Sn3Te2Se [#71] / ML-DFT-r2SCAN / electrical resistivity at 300 K 61 μΩ cm
SrNa2GeTe4 [#121], (103) slab / ML-r²SCAN+rVV10 / surface formation energy 0.40 J m⁻²
AlPd4Mg3 [#139] / ML-DFT-r2SCAN / plasma energy ħω_p 7.10 eV
In3ZnCu2 [#8], (010) slab / ML-DFT-r2SCAN / surface formation energy 0.77 J m⁻²
AuPd4Sc [#65] / ML-DFT-r2SCAN / G-modulus 59 GPa
Ti8Ga3Si5Te8 [#115] / ML-DFT-r2SCAN / bulk modulus K 54 GPa
Ga2MgGeN4 [#111] / ML-DFT-r2SCAN / G-modulus 103 GPa
TiCd6O8 [#2] / ML-DFT-r2SCAN / G-modulus 44.5 GPa
SnPb2Br2O2 [Pnma] / ML-r²SCAN+rVV10 / formation enthalpy -1.22 eV/atom
amorphous HfO2/SiO2-doped ZrO2 (6 mol% HfO2 and 6 mol% SiO2) / ML-DFT-r2SCAN (remark: a learned potential made the glass) / static k value 22.5
C13H13N5S [P-1] / ML-r²SCAN+rVV10 / bulk modulus K 12.4 GPa
PbCu4Mn2O10 [#15] / ML-r²SCAN+U / conduction-band effective mass 1.77 m0
Pd15Ni3Zn2Pu20 [#6] / ML-DFT-r2SCAN / G-modulus 25.0 GPa
Fm-3m SrO(100) on P-3m1 MgCl2(0001) / ML-r²SCAN+rVV10 (remark: this method failed a lab check) / work of separation (WoS) 0.25 J m⁻²
Cd2Ag2GeBi2S8 [#62] / ML-r²SCAN and r²SCAN+rVV10 / total (electronic + ionic) dielectric constant 19.2
SnMg2SiAs4 [#82] / ML-DD-r²SCANH with spin-orbit coupling / predicted E_g 1.98 eV